ML estimates for possibly hypothetical materials (not calculations).

crystal; space group; case; method; remark; result
Pb4Y2Te7; R-3m, no. 166; neutral Te vacancy defect (Vac_{Te}), Te-rich limit; ML-r2SCAN+rVV10; -; E_form 2.52 eV
Si/a-Sc0.5Sm0.5O1.09N0.27 interface; -; -; ML-r2SCAN with hybrid band edges; "a learned potential made the glass; this method failed a lab check; 4f levels left out"; conduction band offset (Sc0.5Sm0.5O1.09N0.27 minus Si) 1.33 eV
LiCuZnSiTe4; I-4; -; ML-r2SCAN+rVV10; without LO-TO splitting; ω_max(Γ) 388 cm⁻¹
Hg2OS; I-42d, no. 122; neutral O vacancy defect (Vac_{O}), O-rich limit; ML-r2SCAN meta-GGA; -; E_form 1.08 eV
β-Al0.5In0.5GaO3/β-Al0.25In0.25Ga1.5O3 heterojunction on β-Al0.75Ga1.25O3(001); -; -; an ML model of a dielectric-dependent hybrid with spin–orbit coupling; this method failed a lab check; valence band offset of β-Al0.5In0.5GaO3 with respect to β-Al0.25In0.25Ga1.5O3 0.24 eV
amorphous In49Si30Se21; -; -; ML-r2SCAN with HSE06's shift; "a learned potential made the glass; this method failed a lab check"; predicted Tauc gap 0.56 eV
SiGe (65.625% Ge)/SiGe (12.5% Ge) heterojunction on Si0.95Ge0.05(110); -; -; ML-HSE06 with spin–orbit coupling; this method failed a lab check; conduction band offset of Si0.875Ge0.125 with respect to Si0.34375Ge0.65625 -0.11 eV
Na2GdSiN3; C2/m, no. 12; -; ML-r2SCAN+rVV10; -; bulk modulus K 94 GPa